Estimated by a model fitted to DFT

We ran ML-DFT-HSE06 on the vacancy–Cu complex (V(Ga)–Cu(Ga)) in gallium mononitride (remark: shallow levels aren't counted) and found that its transition level above valence band (-2/-3) is 2.4 eV. We ran ML-predicted DFT-HSE06 on the Se–C complex (Se(O)–C(O)) in zircon (ZrSiO4) (remark: shallow levels aren't counted) and found that its transition level above valence band (+4/+2) is 2.3 eV. We ran estimated DFT-HSE06 on the N–Cu complex (N(O)–Cu(Hf)) in hafnium(IV) oxide (space group Pca21) (remark: shallow levels aren't counted) and found that its transition level above valence band (+1/0) is 2.06 eV. When the Co–Al complex (Co(i)–Al(Si)) in disilicon dinitride oxide (space group Cmc21) is calculated with ML-estimated DFT-HSE06 (remark: shallow levels aren't counted), the transition level above valence band (0/-1) is 5.64 eV. When the Te–P complex (Te(O)–P(Zr)) in hafnium zirconate (space group Pc) (compositionally ordered alloy) is calculated with ML-DFT-HSE06 (remark: shallow levels aren't counted), the transition level above valence band (+7/+5) is 0.74 eV. When Zn on Si's site next to interstitial Ni in 4H-SiC (space group P63mc) is calculated with ML-DFT-HSE06 (remark: shallow levels aren't counted), the transition level above valence band (+1/0) is 0.06 eV. We ran ML-DFT-HSE06 on the Co–Fe complex (Co(i)–Fe(Y)) in cubic yttrium sesquioxide (space group Ia-3) (remark: shallow levels aren't counted) and found that its transition level above valence band (+1/0) is 2.85 eV. When the Li–W complex (Li(i)–W(Sn)) in rutile tin(IV) oxide is calculated with ML-predicted DFT-HSE06 (remark: shallow levels aren't counted), the transition level above valence band (+3/+2) is 1.92 eV. When the O–S complex (O(i)–S(N)) in aluminium nitride is calculated with estimated DFT-HSE06 (remark: shallow levels aren't counted), the transition level above valence band (+1/-1) is 2.49 eV. We ran surrogate DFT-HSE06 on the P–Ni complex (P(S)–Ni(Mo)) in 2H-moly disulfide (space group P63/mmc) (remark: shallow levels aren't counted) and found that its transition level above valence band (-1/-2) is 1.1 eV. When the Au–Au complex (Au(Si)–Au(Si)) in elemental silicon is calculated with ML-estimated DFT-HSE06 (remark: shallow levels aren't counted), the transition level above valence band (+1/0) is 0.07 eV. When Cl on Se's site next to Cu on Zn's site in zinc-blende ZnSe (space group F-43m) is calculated with ML-predicted DFT-HSE06 (remark: shallow levels aren't counted), the transition level above valence band (+1/0) is 0.15 eV. When the Sb–Mg complex (Sb(Al)–Mg(Al)) in rhombohedral lanthanum aluminium oxide (space group R-3c) is calculated with ML-estimated DFT-HSE06 (remark: shallow levels aren't counted), the transition level above valence band (+1/-1) is 3.96 eV. We ran estimated DFT-HSE06 on La on Si's site next to Zr on Si's site in β-Si3N4 (space group P63/m) (remark: shallow levels aren't counted) and found that its transition level above valence band (0/-1) is 1.36 eV. We ran ML-estimated DFT-HSE06 on the Fe–Ca complex (Fe(Al)–Ca(Al)) in sapphire (aluminum(III) oxide) (remark: shallow levels aren't counted) and found that its transition level above valence band (+2/+1) is 0.24 eV. When the K–As complex (K(i)–As(Sc)) in cubic scandium sesquioxide is calculated with ML-DFT-HSE06 (remark: shallow levels aren't counted), the transition level above valence band (-1/-3) is 5.16 eV.